Machine-learning estimates, not calculations

- Cr3C(001) [Pnma]/In(001) [I4/mmm] interface: ML-r2SCAN+rVV10 work of separation 2.99 J/m²
- SrHg(111) [Pm-3m]/CoGe(100) [C2/m] interface: ML-r2SCAN+rVV10 work of separation 1.92 J/m²
- TaTe4(100) [P4/mcc]/ZnSb2O6(100) [P42/mnm] interface: ML-r2SCAN+rVV10 (remark: this method failed a lab check: work of separation) work of separation 0.43 J/m²
- In(110) [I4/mmm]/Co2B(110) [I4/mcm] interface: ML-r2SCAN+rVV10 work of separation 3.21 J/m²